# Predictions of a model fitted to DFT for real and hypothetical materials (not calculations)

When a neutral O vacancy in B4CuHo2O16Sc4 in P21, monoclinic (O-rich conditions) is calculated with ML-DFT-r2SCAN (remark: 4f moments left out), the change in net magnetisation is 0.1 Bohr magnetons.
When the point defect H$_{i}$ in ordered Hf$_{0.5}$Zr$_{0.5}$O$_{2}$ in I4$_{1}$/a is calculated with ML-DD-RSH-CAM (remark: further charges may be stable), the (+/0) defect level below the bottom of the conduction band is 1.9 eV.